The numbers that follow are not calculations or measurements: all are machine-learned estimates of what the specified method would give. Some random noise has been added.

Density functional theory with estimated HSE06 puts the pair stabilization energy (energy saved by combining two neutral defects into a neutral complex) for a vacancy on the Te sublattice as a nearest neighbour of vanadium occupying one Cd site in CdTe at 0.5 eV.
In the case of a single W interstitial as a nearest neighbour of B substituting for Zn in crystalline InGaZnO4, with Ga and Zn ordered in rows, the association energy (energy released on pairing, with all species neutral) from estimated HSE06 is 0.9 eV.
The estimated HSE06 data give the neutral-state binding energy for a single Li atom replacing Ce and a vacancy left by a missing Ce atom on neighbouring sites in fluorite CeO2 as -0.7 eV.
At the estimated HSE06 level, the pairing energy (isolated neutral defects minus neutral pair, positive if bound) for a pair of adjacent defects in ZnSe (F-43m) comprising the Pt_Zn substitutional defect and the Cu_Zn substitutional defect is 2.0 eV.
Note on one Nb atom in an interstitial position and a single Zn atom replacing La side by side in La2O3 (P-3m1): binding energy (separated minus paired, all defects neutral) with estimated HSE06 is about 5.38 eV.
With the estimated HSE06 functional, the defect-pair binding energy (all species neutral, positive for attraction) for the Br_S substitutional defect adjacent to Bi substituting for W in monolayer WS2 works out to about 1.87 eV.
Q: What is the estimated HSE06 binding energy (drop in energy from two distant neutral defects to one neutral pair) for the Hf interstitial and Na at an interstitial site on neighbouring sites in SnO (P4/nmm)? A: 0.68 eV.
This section concerns a single Ru interstitial adjacent to the F_O substitutional defect in fluorite CeO2, whose neutral binding energy (referenced to the two isolated neutral defects, positive if pairing is favoured) in estimated HSE06 is 0.8 eV.
Based on estimated HSE06, the binding energy (neutral pair relative to its separate neutral parts, positive if bound) for the first-neighbour pair formed by a single Cl adatom and one Na atom in place of a host Mo atom in monolayer MoSe2 is estimated at 0.8 eV.
Density functional theory with estimated HSE06 puts the pair binding energy (energy of the isolated neutral defects minus that of the neutral pair) for the 1NN complex of a single Ag atom replacing Si with the Cl_C substitutional defect in 3C-SiC at 3.9 eV.
Checked the estimated HSE06 pair binding energy (energy of the isolated neutral defects minus that of the neutral pair) for Cr at an interstitial site next to Ru at a site normally held by Si in SiC (P63mc) and got about 3.4 eV.
For Cr on the N sublattice paired with interstitial Al at nearest-neighbour distance in orthorhombic Si2N2O, the complex binding energy (sum of the two neutral formation energies minus that of the neutral pair) at the estimated HSE06 level of theory is about 3.6 eV.
The estimated HSE06 value of the defect-pair binding energy (all species neutral, positive for attraction) for Ag occupying one Cu site adjacent to a single H interstitial in Cu2O (Pn-3m) is about 0.9 eV.
With the estimated HSE06 functional, the binding energy (separated minus paired, all defects neutral) for the Nb-on-N substitution as a nearest neighbour of a single Zn interstitial in orthorhombic Si2N2O works out to 0.79 eV.
